Ce on Sb's site in RbSbB2O6 in Pmn21 (in the growth that favours it most) was studied in ML-r2SCAN with HSE06 band edges (remark: further charges may be stable), where its formation energy E_f of the defect with charge -1 for a Fermi level at the top of the valence band equals 3.90 eV.
a TiAl contact to 4H-SiC(0001) was studied in ML-r2SCAN with HSE06 band edges (remark: this method failed a lab check), where its Schottky barrier Φ_p equals 2.20 eV.
Within ML-DFT-r2SCAN, La3Co2Ni7Ge3 in Pnma is found to have an electrical resistivity times electron mean free path (ρ·λ) for transport along the best axis of 23.9 ×10⁻¹⁶ Ω m².
Sr3Sn2O6 in C2/c, monoclinic was studied in ML-DFT-r2SCAN, where its vibrational free energy F_vib at T = 50 K equals 49.4 meV/atom.
Within ML-r2SCAN with HSE06 band edges, V_P in ZrCd2GeB3P7 in P3_221, trigonal (at the chemical potential limit most favorable to the defect) (remark: further charges may be stable) is found to have a formation energy E_f of the defect with charge +2 for a Fermi level at the top of the valence band of 1.98 eV.
BiCa2O2(AsO4) in Cmc2_1, orthorhombic was studied in ML-DFT-HSE06, where its refractive index (RI) equals 1.84.
V3RhC in Cmcm was studied in ML-DFT-r2SCAN, where its lowest free-carrier plasma energy equals 2.22 eV.
a hexagonal MoTe2(0001)/hexagonal MoSe2(0001) junction, lattice match 2 was studied in ML-r2SCAN+rVV10 with HSE06 band edges, where its conduction band offset (MoTe2 relative to MoSe2) equals -0.03 eV.
Cs2Se(PO4)2 in P-3, trigonal was studied in ML-r2SCAN+U, where its hole eff. mass (ab plane) equals 9.2 m₀.
Cu2NiAlS4 in C2 was studied in ML-DFT-r2SCAN, where its largest on-site spin moment (sphere-integrated) equals 1.15 Bohr magnetons.
Na2(H6TeO6)(SO4) in C2/c, monoclinic was studied in ML-DFT-r2SCAN, where its density ρ equals 2.97 g cm⁻³.
Within ML-DFT-r2SCAN, Mn3CoGe4 in R3, rhombohedral is found to have a percentage of solar radiation absorbed by an opaque slab of 44.8 %.